Machine-learning estimates, not calculations

Tb(0001)/VTc(110) junction by surrogate r²SCAN+rVV10 => work of separation per unit area 3.6 J/m²
YB6(110)/TaS2(0001) junction by surrogate r²SCAN+rVV10 => work of separation per unit area 1.6 J/m²
Ag2GeO3(010)/SnSe(100) [Pnma] junction by surrogate r²SCAN+rVV10 => work of separation per unit area 0.8 J/m²
TiSi2(021) [Cmcm]/BaMoO3(110) junction by surrogate r²SCAN+rVV10 => work of separation per unit area 1.4 J/m²